Q: What does ML-r2SCAN give for RaScInO4 (C2/c)?
A: The elastic shear modulus is 48 GPa.

Q: What does ML-r2SCAN+U give for CaMgSn$_{3}$O$_{8}$ (P2$_{1}$/m)?
A: The elastic shear modulus is 50 GPa.

Task: estimate the ML-r2SCAN+U result for La$_{23}$SnAg$_{7}$AuO$_{48}$ (Cm).
Answer: elastic shear modulus 44 GPa

Q: What does ML-r2SCAN give for HfTa2Sn2N2 (P-3m1)?
A: The elastic shear modulus is 56 GPa.

Q: What does ML-r2SCAN give for Al$_{5}$FeAgGe$_{3}$ (Cmc2$_{1}$)?
A: The elastic shear modulus is 50 GPa.

Task: estimate the ML-r2SCAN+rVV10 result for Ca$_{2}$ZnBi$_{2}$ (P2$_{1}$/c).
Answer: elastic shear modulus 21 GPa

Q: What does ML-r2SCAN give for ordered Y$_{2}$Te$_{1.8}$Se$_{1.2}$ (Pnma)?
A: The elastic shear modulus is 30 GPa.

Task: estimate the ML-r2SCAN+rVV10 result for V$_{2}$HfSb (Cmcm).
Answer: elastic shear modulus 63 GPa

Task: estimate the ML-r2SCAN result for NaTaSiO$_{5}$ (P-1).
Answer: elastic shear modulus 61 GPa

Task: estimate the ML-r2SCAN result for Zr$_{13}$Ni$_{2}$ (P-1).
Answer: elastic shear modulus 34 GPa

Task: estimate the ML-r2SCAN result for Ta$_{2}$Rh$_{3}$Pd$_{3}$ (Pmmm).
Answer: elastic shear modulus 126 GPa

Q: What does ML-r2SCAN give for Ca4NdO5 (I4/m)?
A: The elastic shear modulus is 81 GPa.

Task: estimate the ML-r2SCAN+rVV10 result for Cs2Y2Bi2S (I4/mmm).
Answer: elastic shear modulus 15 GPa

Task: estimate the ML-r2SCAN+rVV10 result for Rb$_{4}$Tl$_{2}$Hg$_{3}$Te$_{6}$ (R-3m).
Answer: elastic shear modulus 9 GPa

Q: What does ML-r2SCAN give for LaLuO$_{2}$ (R-3m)?
A: The elastic shear modulus is 72 GPa.

Q: What does ML-r2SCAN+rVV10 give for BaSrGdBiO$_{6}$ (P-1)?
A: The elastic shear modulus is 63 GPa.

Task: estimate the ML-r2SCAN+U result for Ce(CO$_{3}$)$_{2}$ (I-42d).
Answer: elastic shear modulus 28 GPa

Task: estimate the ML-r2SCAN result for Zr$_{4}$TaC$_{4}$ (C2/m).
Answer: elastic shear modulus 145 GPa

Q: What does ML-r2SCAN give for ZrNiCoZn (C2/m)?
A: The elastic shear modulus is 61 GPa.

Q: What does ML-r2SCAN give for ZnAg2Se3O9 (P63/m)?
A: The elastic shear modulus is 14 GPa.

Q: What does ML-r2SCAN give for HfNi$_{2}$N$_{3}$ (Fddd)?
A: The elastic shear modulus is 85 GPa.

Task: estimate the ML-r2SCAN result for Na$_{2}$ZrO$_{3}$ (C2/c).
Answer: elastic shear modulus 58 GPa

Q: What does ML-r2SCAN give for Ni2BeSi2 (Cmcm)?
A: The elastic shear modulus is 97 GPa.

Task: estimate the ML-r2SCAN+U result for NiWSiO6 (Pna21).
Answer: elastic shear modulus 106 GPa

Q: What does ML-r2SCAN+rVV10 give for Ti$_{3}$Ru$_{3}$AsP$_{2}$ (P3)?
A: The elastic shear modulus is 103 GPa.

Q: What does ML-r2SCAN give for Gd$_{9}$Sc$_{3}$H$_{12}$N$_{16}$ (Cmcm)?
A: The elastic shear modulus is 53 GPa.

Q: What does ML-r2SCAN give for CsPd2Ti4Te8 (R-3m)?
A: The elastic shear modulus is 16 GPa.

Task: estimate the ML-r2SCAN result for SrPdAgAs$_{2}$ (P4/nmm).
Answer: elastic shear modulus 30 GPa

Task: estimate the ML-r2SCAN result for V3Cr4CoAgSe13 (F-43m).
Answer: elastic shear modulus 25 GPa

Task: estimate the ML-r2SCAN result for Rb$_{2}$Ti$_{2}$O$_{5}$ (C2/m).
Answer: elastic shear modulus 28 GPa

Task: estimate the ML-LDA result for Y$_{4}$Hf$_{5}$N$_{10}$ (P2/m).
Answer: elastic shear modulus 143 GPa

Q: What does ML-r2SCAN give for Zr$_{3}$Co$_{4}$Pd$_{2}$In$_{3}$ (P-3m1)?
A: The elastic shear modulus is 66 GPa.